These calculated values have been blurred a little, so none is exact

crystal & case & functional & remark & binding energy (positive if they attract) (Ba_Hf(-2) + C_O(0) → Ba_Hf–C_O(-2)) [eV] \\
\hline
monoclinic HfO2 & Ba_Hf substitutional defect directly beside a single C atom replacing O & approximate HSE06 & Ba_Hf–C_O(-2) has rearranged away from the named sites; the host may rearrange around Ba_Hf–C_O(-2) & 2.09 \\